Machine-learning estimates, not calculations

## diamond-cubic germanium, indium–iodine complex (InGe–IGe)
estimated hybrid DFT (HSE06) results
binding energy for neutral pair from neutral constituents (isolated defects minus complex): 1.68 eV

## BeO (space group P63mc), Sb migration by the interstitial mechanism, wurtzite, charge +1
ML-DFT (r2SCAN) results
migration barrier: 1.34 eV

## cubic diamond (carbon), copper–germanium complex (Cu_i–Ge_C)
surrogate hybrid DFT (HSE06) results
binding energy for (Ge_C–Cu_i)^0 formed from Ge_C^0 + Cu_i^0 (isolated defects minus complex): 0.1 eV

## B4 ZnO, complex of fluorine replacing oxygen and boron replacing zinc
estimated hybrid DFT (HSE06) results
binding energy for (B_Zn–F_O)^+2 formed from B_Zn^+1 + F_O^+1 (isolated defects minus complex): -0.25 eV

## HZO (space group Pc, #7), chromium–silicon complex (Cr_i–Si_Hf), compositionally ordered alloy
ML-estimated hybrid DFT (HSE06) results
binding energy for Fermi level at the conduction band minimum (isolated defects minus complex): -0.33 eV

## 4H-SiC (space group P63mc), Ga on Si's site next to vanadium (V, which isn't a vacancy) on Si's site
ML-predicted hybrid DFT (HSE06) results
binding energy for Fermi level at the valence band maximum (isolated defects minus complex): 0.39 eV

## zinc-blende gallium arsenide, lithium–tungsten complex (Li_i–W_Ga)
ML-estimated hybrid DFT (HSE06) results
binding energy for neutral pair from neutral constituents (isolated defects minus complex): 0.63 eV

## wurtzite AlN (space group P63mc), Ca on Al's site next to P on Al's site
surrogate hybrid DFT (HSE06) results
remark: shallow levels aren't counted
(+1/-1) thermodynamic transition level below the conduction band edge: 1.21 eV